| compound | space group | case | functional | remark | result |
|---|---|---|---|---|---|
| CsYSiO4 | P21/m | - | ML-HSE | - | predicted electronic band gap 6.1 eV |
| Tl2CuCl2F2 | Cmce | - | ML-r2SCAN+U | - | enthalpy of formation -1.5 eV per atom |
| amorphous B74Sr19Al7 oxide | - | - | ML-r2SCAN+rVV10 | a learned potential made the glass | volumetric mass density 2.7 g cm⁻³ |
| RhAl (rhodium aluminide) | Cmcm | (130) facet | ML-GGA-PBEsol | - | work function φ 4.7 eV |
| Mn3Pt2O9 | R-3c | - | ML-r²SCAN | without LO-TO splitting | ω_max(Γ) 665 1/cm |
| Ba3Sr5SbAs3Br4 | Pmma | - | ML-r2SCAN+rVV10 | - | predicted electronic band gap 1.2 eV |
| amorphous La71W18Bi11 oxide | - | - | ML-r2SCAN+rVV10 | a learned potential made the glass | volumetric mass density 6.7 g cm⁻³ |
| Sc2O2S (scandium oxysulfide) | P63/mmc | O-on-S antisite defect (O_{S}), at the defect's most favorable μ limit | ML-r2SCAN with HSE06 band edges | further charges may be stable | formation energy for EF in the middle of the band gap 1.4 eV |
| a-Se-S-Sn (11 at.% S and 5 at.% Sn, balance Se) | - | - | ML-r2SCAN with HSE06's shift | a learned potential made the glass; this method failed a lab check | predicted Tauc gap energy ET 1.4 eV |
| a-As-Sb-Se (33 at.% Sb and 30 at.% Se, balance As) | - | - | ML-r2SCAN+rVV10 | a learned potential made the glass | volumetric mass density 5.3 g cm⁻³ |
| Rb2U2S5 | Cmce | - | ML-r2SCAN+rVV10 | without LO-TO splitting | ω_max(Γ) 328 1/cm |
| germanium monosulfide (100) [Pnma] on a strontium pyroniobate (010) [Cmc21] substrate | - | - | ML-r2SCAN+rVV10 with HSE06 band edges | - | hole barrier from GeS into Sr2Nb2O7 2.8 eV |